Machine-learning estimates, not calculations

monoclinic HfO2 (P21/c), Mn on Hf's site next to S on O's site
functional: ML-predicted HSE06 hybrid DFT
remark: shallow levels aren't counted
transition level ε(7+/5+) measured from the VBM: 0.55 eV

monoclinic zirconium(IV) oxide, vacancy–Zn complex (V_Zr–Zn_Zr)
functional: estimated HSE06 hybrid DFT
remark: shallow levels aren't counted
transition level ε(2-/4-) measured from the VBM: 2.32 eV